These calculated values have been blurred a little, so none is exact

approximate HSE06 run on polar orthorhombic HfO2, Al_Hf-Sc_Hf pair (remark: the host may rearrange around Al_Hf–Sc_Hf(0)) finished: complex binding energy for total charge 0 = 1.46 eV
approximate HSE06 run on silicon, first-neighbour pair formed by the H interstitial and Bi on the Si sublattice finished: neutral-state association energy = 1.89 eV